Machine-learning estimates, not calculations

diamond cubic Si (Fd-3m), Co interstitial beside C in place of one Si atom by estimated HSE06 (remark: shallow levels aren't counted) -> transition level above valence band (+1/0) 0.9 eV
Hf0.5Zr0.5O2 in hafnia's polar orthorhombic form, with Hf and Zr in alternate (001) planes, nearest-neighbour pair of Ga on the Zr sublattice and one K atom in an interstitial position by ML-estimated HSE06 (remark: shallow levels aren't counted) -> transition level below conduction band (+1/0) 4.93 eV
4H-SiC, nearest-neighbor pair of Sn in place of one Si atom and Cl replacing a Si atom by ML-HSE06 -> binding energy (positive if they attract) (Cl_Si(-2) + Sn_Si(0) → Cl_Si–Sn_Si(-2)) 0.19 eV
diamond-cubic Ge (Fd-3m), Pt_Ge substitution next to a Cu_i interstitial by ML-predicted HSE06 -> binding energy with the Fermi level at the conduction band's bottom 0.87 eV
α-Al2O3, Hf on Al's site next to interstitial Fe by estimated HSE06 (remark: shallow levels aren't counted) -> E(+1/0) − E_VBM 6.46 eV
monoclinic HfO2, La on the Hf sublattice in the first coordination shell of As substituting for O by ML-predicted HSE06 -> reaction energy gain for As_O(0) + La_Hf(-1) → As_O–La_Hf(-1) 0.43 eV
wurtzite GaN (P63mc), Na_Ga-P_Ga complex by surrogate HSE06 -> binding energy in the neutral charge state 6.51 eV
α-quartz SiO2, Cd atom occupying a Si site paired with a Sc atom occupying a Si site by ML-predicted HSE06 (remark: shallow levels aren't counted) -> location of ε(+1/0) above the valence band edge 0.49 eV
monoclinic ZrO2 (P21/c), nearest-neighbour pair of the Si-on-Zr substitution and the Cu-on-Zr substitution by ML-HSE06 -> pair binding energy (Cu_Zr(-3) + Si_Zr(0) → Cu_Zr–Si_Zr(-3)) 0.92 eV
hexagonal La2O3, Zr_La substitution beside substitutional Mn on the La sublattice by ML-predicted HSE06 -> binding energy evaluated at the conduction band's bottom 0.03 eV
beta-Ga2O3, complex of Si substituting for O and Mg substituting for Ga at nearest-neighbour separation by surrogate HSE06 -> binding energy of the -1 complex -0.43 eV
Si2N2O (Cmc21), +3 state of Mn atom at an interstitial site, orthorhombic by ML-predicted r2SCAN -> diffusion barrier 0.6 eV
cubic diamond (C), complex of Sn on the C site and a N interstitial by ML-estimated HSE06 -> fixed-charge binding energy for Sn_C(0) + N_i(-1) → Sn_C–N_i(-1) 0.69 eV
β-Si3N4 (P63/m), one C atom in place of a host N atom in the first coordination shell of the In-on-Si substitution by ML-predicted HSE06 (remark: shallow levels aren't counted) -> energy of the 0/-1 transition below the conduction band bottom 3.64 eV
zinc-blende GaSb, beryllium at a gallium site next to potassium on the gallium site by ML-HSE06 -> neutral binding energy 0.51 eV
B4 ZnO, substitutional Na on the Zn sublattice beside Mn in place of one Zn atom by ML-predicted HSE06 (remark: shallow levels aren't counted) -> CBM-referenced depth of ε(+1/0) 1.87 eV
wurtzite AlN, Zn_Al-Li_i complex by surrogate HSE06 (remark: shallow levels aren't counted) -> +1/0 charge-state transition energy above the VBM 0.29 eV
anatase TiO2 (I41/amd), nearest-neighbour configuration of In substituting for Ti and an empty O lattice site by ML-HSE06 -> binding energy for In_Ti(-1) + v_O(+2) → In_Ti–v_O(+1) 0.3 eV
crystalline InGaZnO4, with Ga and Zn ordered in rows, Sr_Ga-W_In complex by surrogate HSE06 -> complex binding energy with E_F at the conduction band's bottom 0.36 eV
zinc-blende BAs, substitutional C on the As site in the first coordination shell of substitutional Sn on the B site by ML-estimated HSE06 -> stabilization energy of the pair in C_As(-1) + Sn_B(+1) → C_As–Sn_B(0) 1.19 eV
ZrSiO4, In interstitial with charge +3, zircon-type by estimated r2SCAN -> migration barrier 0.37 eV
InP (F-43m), -4 state of Sr substituting In and migrating via a In vacancy, zinc-blende by surrogate r2SCAN -> rate-limiting migration barrier 1.99 eV
rhombohedral LiTaO3, Si_O bound to a nearest-neighbour O vacancy in charge state 0 by surrogate r2SCAN -> energy barrier for diffusion (excluding formation) 2.96 eV
cubic Y2O3 (Ia-3), C substituting for Y next to an O atom at an interstitial site by ML-predicted HSE06 -> charge-conserving binding energy for C_Y(-1) + O_i(-2) → C_Y–O_i(-3) 0.26 eV